Surrogate-model predictions for known or invented materials.

When La₇GaCu₁₇Ge₁₅ in Imm2, orthorhombic is calculated with ML-r2SCAN, the elastic shear modulus is 55 GPa.
We ran ML-r2SCAN on SrNi₃Zn₆ in R3m, rhombohedral and found that its elastic shear modulus is 35.8 GPa.